Machine-learning estimates for materials that may not exist (not simulated directly):

Q: What does ML-r2SCAN+rVV10 with HSE06 band edges give for the platinum(II) sulfide (101)/Ba₂ZnAs₂(010) heterojunction?
A: The valence offset (film less substrate) is -0.40 eV.

Task: estimate the ML-r2SCAN+rVV10 with HSE06 band edges result for Ni(111) on La2SiO5(100) (X1 oxyorthosilicate structure).
Answer: electron barrier 2.82 eV

Q: What does ML-r2SCAN+rVV10 give for ZnCd₂S₂Se(110) (Cmc2₁, No. 36) (from the bulk band edges)?
A: The ionization potential is 6.20 eV.

Task: estimate the ML-r2SCAN+rVV10 with HSE06 band edges result for the barium fluoride (111)/strontium zinc oxide (001) heterojunction.
Answer: valence offset (film less substrate) -3.40 eV